Predictions of a model fitted to DFT:

1. LaPt2Zn2 (I4/mmm): ML-r²SCAN interband ε2 (5 eV) 6.4
2. ZrNbSi3 (Cmcm): ML-r²SCAN interband ε2 (5 eV) 15
3. CaNi6Cu6 (Immm): ML-r²SCAN interband ε2 (5 eV) 5.5
4. Ca2RhSi6 (P-3m1): ML-r²SCAN interband ε2 (5 eV) 10
5. ScNiCoIn (F-43m): ML-r²SCAN interband ε2 (5 eV) 9
6. Sc3Mg2Rh (Cmmm): ML-r²SCAN interband ε2 (5 eV) 7.7
7. Sr3MgPt8 (R3m): ML-r²SCAN interband ε2 (5 eV) 5.7
8. OCaPd2Ga2 (P-3m1): ML-r²SCAN interband ε2 (5 eV) 4.8
9. HfTaVSn (P42/nnm): ML-r²SCAN interband ε2 (5 eV) 11
10. Sr5Zn2 (Ibam): ML-r²SCAN interband ε2 (5 eV) 2.2
11. Ca2CuRhO6 (I4/m): ML-r²SCAN interband ε2 (5 eV) 2.7
12. NbNiPt11 (C2/m): ML-r²SCAN interband ε2 (5 eV) 6.1
13. GdZn5Mg7 (Imm2): ML-r²SCAN interband ε2 (5 eV) 2.5
14. SrAuIn2Si (I4mm): ML-r²SCAN interband ε2 (5 eV) 4.7
15. SrYPd2Zn2 (P-3m1): ML-r²SCAN interband ε2 (5 eV) 3.7
16. La3Al4Sn4 (Immm): ML-r²SCAN interband ε2 (5 eV) 7.2
17. Ga4Ge4As3Pt6 (C2/m): ML-r²SCAN interband ε2 (5 eV) 9
18. SrY4Zn5 (P4/mmm): ML-r²SCAN interband ε2 (5 eV) 4.8
19. Hf6Sb9Ir2Ru (C2/c): ML-r²SCAN interband ε2 (5 eV) 12
20. Be4AlZn2 (P4/nmm): ML-r²SCAN interband ε2 (5 eV) 4.4
21. Hf3Sc3RhS3 (Cmce): ML-r²SCAN interband ε2 (5 eV) 7.4
22. Ba3Ni4Ga4 (I-43m): ML-r²SCAN interband ε2 (5 eV) 5.6
23. Sr3Ga2Fe2 (C2/m): ML-r²SCAN interband ε2 (5 eV) 4.1
24. BaPd2Sn (Pnma): ML-r²SCAN interband ε2 (5 eV) 5.2